Neural-network predictions for known or invented materials (not first-principles results):

ML-r2SCAN+rVV10 run on amorphous Al60Ta21Y19 oxide (remark: a learned potential made the glass) finished: volumetric mass density = 5.03 g/cm³
ML-r2SCAN+rVV10 run on amorphous P-Ga-Si (42 at.% Ga and 5 at.% Si, balance P) (remark: a learned potential made the glass) finished: volumetric mass density = 4.21 g/cm³
ML-r2SCAN+rVV10 run on amorphous Mg58Ti42 oxide (remark: a learned potential made the glass) finished: volumetric mass density = 3.51 g/cm³
ML-r2SCAN+rVV10 run on amorphous In23S49Te28 (remark: a learned potential made the glass) finished: volumetric mass density = 4.68 g/cm³
ML-r2SCAN+rVV10 run on amorphous In30Se30W29Ge11 oxide (remark: a learned potential made the glass) finished: volumetric mass density = 5.40 g/cm³
ML-r2SCAN+rVV10 run on amorphous potassium zirconium sodium phosphorus oxide (Zr/(K+Zr+Na+P) = 0.31, Na/(K+Zr+Na+P) = 0.17, P/(K+Zr+Na+P) = 0.15) (remark: a learned potential made the glass) finished: volumetric mass density = 3.47 g/cm³
ML-r2SCAN+rVV10 run on amorphous Ti-doped TeO2 (23 cation % Ti) (remark: a learned potential made the glass) finished: volumetric mass density = 5.22 g/cm³
ML-r2SCAN+rVV10 run on amorphous Te-As-Sn (41 at.% As and 2 at.% Sn, balance Te) (remark: a learned potential made the glass) finished: volumetric mass density = 5.43 g/cm³
ML-r2SCAN+rVV10 run on amorphous hafnium titanium magnesium oxide (Ti/(Hf+Ti+Mg) = 0.37, Mg/(Hf+Ti+Mg) = 0.14) (remark: a learned potential made the glass) finished: volumetric mass density = 6.85 g/cm³
ML-r2SCAN+rVV10 run on amorphous indium tungsten germanium oxide (W/(In+W+Ge) = 0.2, Ge/(In+W+Ge) = 0.17) (remark: a learned potential made the glass) finished: volumetric mass density = 6.49 g/cm³
ML-r2SCAN+rVV10 run on amorphous SiBON (29.4 at.% Si, 5.6 at.% B, 60.4 at.% O and 4.5 at.% N) (remark: a learned potential made the glass) finished: volumetric mass density = 2.19 g/cm³
ML-r2SCAN+rVV10 run on amorphous AlSrSiON (33.6 at.% Al, 7.3 at.% Sr, 4.5 at.% Si, 30 at.% O and 24.5 at.% N) (remark: a learned potential made the glass) finished: volumetric mass density = 3.36 g/cm³